InGeSe (R-3m), P_Se center, in the growth that favours it most by ML-r2SCAN+rVV10 with HSE06 band edges (remark: further charges may be stable) → E_form (EF at midgap) 0.74 eV
Na5Pr4Si4O16F (I-4), N_O center, in the growth that favours it most by ML-r2SCAN with HSE06 band edges (remark: further charges may be stable) → E_form (EF at midgap) 1.59 eV
ordered Mg0.5Zn0.5Te (Pmc2_1), Zn_Mg center, in the growth that favours it most by ML-r2SCAN+rVV10 with HSE06 band edges (remark: further charges may be stable) → E_form (EF at midgap) 0.00 eV
CuBO2 (I-42d), Ni_Cu center, in the growth that favours it most by ML-r2SCAN with HSE06 band edges (remark: further charges may be stable) → E_form (EF at midgap) 0.76 eV
Sc2Te3 (P-1), F on Te's site, in the growth that favours it most by ML-r2SCAN with HSE06 band edges (remark: further charges may be stable) → E_form (EF at midgap) 1.14 eV
Na2Mg5B4N8 (C222), N on B's site, in the growth that favours it most by ML-r2SCAN with HSE06 band edges (remark: further charges may be stable) → E_form (EF at midgap) 3.24 eV
BaGe7P10 (P1), interstitial Ba, in the growth that favours it most by ML-r2SCAN with HSE06 band edges (remark: further charges may be stable) → E_form (EF at midgap) 3.78 eV
RbAlGeSe3 (P2_1/m), La_Ge center, in the growth that favours it most by ML-r2SCAN with HSE06 band edges (remark: further charges may be stable) → E_form (EF at midgap) 1.65 eV
Na2HgGeS4 (Pmn2_1), H_i center by an ML model of the study of a defect (r2SCAN, against HSE06's band edges) (remark: further charges may be stable) → defect formation energy at mid-gap under the most favorable growth conditions 0.78 eV
Ba2Yb(CO3)2F3 (Pbcn), V_F center, in the growth that favours it most by ML-r2SCAN with HSE06 band edges (remark: further charges may be stable) → E_form (EF at midgap) 0.34 eV
TlAc(SeO4)2 (C2/m), O vacancy, in the growth that favours it most by ML-r2SCAN with HSE06 band edges (remark: further charges may be stable) → E_form (EF at midgap) 0.60 eV
Li4Ca10La3As11 (P2_13), Nd_La center, in the growth that favours it most by ML-r2SCAN+rVV10 with HSE06 band edges (remark: further charges may be stable) → E_form (EF at midgap) 0.00 eV
BaMg2S3 (Cmcm), H_i center by an ML model of the study of a defect (r2SCAN, against HSE06's band edges) (remark: further charges may be stable) → defect formation energy at mid-gap under the most favorable growth conditions 1.52 eV
K3ReN3 (P2_1/c), B_i center by an ML model of the study of a defect (r2SCAN, against HSE06's band edges) (remark: further charges may be stable) → defect formation energy at mid-gap under the most favorable growth conditions 3.12 eV
NaErS2 (R-3m), N_S center, in the growth that favours it most by ML-r2SCAN with HSE06 band edges (remark: further charges may be stable) → E_form (EF at midgap) 1.26 eV
Na2Ga2O3 (C2/m), V_Ga center, in the growth that favours it most by ML-r2SCAN with HSE06 band edges (remark: further charges may be stable) → E_form (EF at midgap) 3.85 eV
Pb15MnS48 (P1), interstitial Ni by an ML model of the study of a defect (r2SCAN+rVV10, against HSE06's band edges) (remark: further charges may be stable) → defect formation energy at mid-gap under the most favorable growth conditions 0.65 eV
BaB2O4 (P21/m), interstitial Ba, in the growth that favours it most by ML-r2SCAN with HSE06 band edges (remark: further charges may be stable) → E_form (EF at midgap) 4.36 eV
zinc silicon arsenide (ZnSiAs2) (I-42d), H_i center, in the growth that favours it most by ML-r2SCAN with HSE06 band edges (remark: further charges may be stable) → E_form (EF at midgap) 1.86 eV
Ga2O3 (R-3c), Cl on O's site, in the growth that favours it most by ML-r2SCAN with HSE06 band edges (remark: further charges may be stable) → E_form (EF at midgap) 1.81 eV
MgGa2GeN4 (I-42m), As_Ge center, in the growth that favours it most by ML-r2SCAN with HSE06 band edges (remark: further charges may be stable) → E_form (EF at midgap) 1.10 eV
CdZn4O5 (I-4m2), Li on Cd's site, in the growth that favours it most by ML-r2SCAN with HSE06 band edges (remark: further charges may be stable) → E_form (EF at midgap) 0.79 eV
MoTe2 (R3m), Ta on Mo's site, in the growth that favours it most by ML-r2SCAN+rVV10 with HSE06 band edges (remark: further charges may be stable) → E_form (EF at midgap) -0.24 eV
Ca5Si2IF (I4/mcm), Co_Ca center, in the growth that favours it most by ML-r2SCAN with HSE06 band edges (remark: further charges may be stable) → E_form (EF at midgap) 2.07 eV